Formula	Space group	System	Functional	Remark	Result
BAs (110)/TiPt3 interface	-	-	ML-r²SCAN with HSE06 band edges	this method failed a lab check	ΦBn 1.44 eV
two-layer NbRuSe4	-	-	ML-r²SCAN+rVV10	this method failed a lab check	energy per unit area required to separate the layers 0.371 J/m^2
amorphous Sb63Hf37 oxide	-	-	ML-r²SCAN with HSE06's shift	a learned potential made the glass; this method failed a lab check	predicted optical band gap Eg from the Tauc plot 3.53 eV
Cu (111)/BeO (10−10)	-	-	ML-r²SCAN+rVV10 with HSE06 band edges	-	ΦBn 5.34 eV
amorphous Sc0.6La0.4O1.5 on GaN	-	-	ML-r²SCAN with hybrid band edges	a learned potential made the glass; this method failed a lab check	electron tunneling barrier 1.74 eV
ZnCdSe (Zn fraction 0.3125)/AlAsSb (Sb fraction 0.1875) interface grown on Zn0.375Cd0.625Se(001)	-	-	ML-HSE06 + SOC	this method failed a lab check	ΔEc (AlAs0.8125Sb0.1875 relative to Zn0.3125Cd0.6875Se) 0.68 eV
Ta4CrAs2S13	P4/mmm	-	ML-r²SCAN+rVV10	without LO-TO splitting	top zone-centre optical mode 443 cm-1
PbTiO3/Ba0.5Pb0.5SnO3 interface grown on Ba0.5Pb0.5SnO3(001)	-	-	an ML model of a dielectric-dependent hybrid + SOC	this method failed a lab check	ΔEv (PbTiO3 relative to Ba0.5Pb0.5SnO3) 1.08 eV
glassy Ta19.3Ti8.6Si6.6O39.3N26.2	-	-	an ML model of a learned potential	-	mass density ρm 6.01 g/cm^3
Sr3La(CN2)2F5	Cm	F hopping between interstitial positions, ion charge: -1, path: the easiest	ML-r²SCAN on a learned potential's paths	-	activation barrier for hopping 0.35 eV
La2MgPt4Zn3	P-4m2	-	ML-r²SCAN	-	ΔEf -0.90 eV per atom
glassy Sc21Zr15.8O63.2	-	-	ML-r²SCAN+rVV10	a learned potential made the glass	formation energy -3.73 eV per atom